However they are worded, all statements below give machine-learned estimates of the named method's results, not calculations or measurements. Some random noise has been added.

Surrogate HSE06 incremental interstitial binding energy for silicon containing the Ru interstitial attached to a vacancy decorated with four Te on adjacent substitutional sites (remark: all defects neutral): about 0.5 eV.
Evaluating the pair binding energy for a single Ag interstitial immediately neighbouring Mg substituting for Zr in HfZrO4 (remark: all defects neutral) with surrogate HSE06 gives 5.4 eV.
Within surrogate HSE06, the complex binding energy (sum of the two neutral formation energies minus that of the neutral pair) for silicon containing a single Sc interstitial and Zr at an interstitial site as nearest neighbours comes to 1.6 eV.
If you need the binding energy (separated minus paired, all defects neutral) for a single Cd atom replacing Si immediately neighbouring one Sc atom in an interstitial position in SiGe, ordered as zinc blende (the real alloy is random), surrogate HSE06 gives 1.9 eV.
The binding energy (neutral pair relative to its separate neutral parts, positive if bound) for a defect pair in zinc-blende CdTe with an interstitial Na atom next to the Te monovacancy, according to surrogate HSE06, is 0.9 eV.
Next is one Al atom in place of a host Si atom sitting between the Pt2Si film and the Si(111) surface (remark: an idealized interface), where surrogate r2SCAN puts the interfacial segregation energy at about -1.1 eV.
For an interstitial Li atom adjacent to a single Mo interstitial in rutile GeO2, the surrogate HSE06 neutral-pair binding energy is 0.29 eV.
The value we adopt for the surrogate HSE06 binding energy (neutral pair relative to its separate neutral parts, positive if bound) of a pair of adjacent defects in zinc-blende GaP comprising a single W interstitial and the Ni_i defect is 0.90 eV.
The surrogate HSE06 result for the neutral-pair binding energy (positive when the pair is more stable than its separate neutral parts) of a single Sc interstitial paired with Mg substituting for Si at nearest-neighbour distance in SiGe, ordered as zinc blende (the real alloy is random) is 2.04 eV.
We consider one Cl atom in an interstitial position at the interface between Sr (fcc) and Si(110) (remark: an idealized interface), for which the surrogate r2SCAN dopant segregation energy (best interface site relative to the semiconductor interior, negative if the interface is preferred) is about -7.3 eV.
The binding energy (separated minus paired, all defects neutral) obtained with surrogate HSE06 for a single H atom replacing O in the first coordination shell of Na at a site normally held by Hf in polar orthorhombic HfO2 is 2.44 eV.
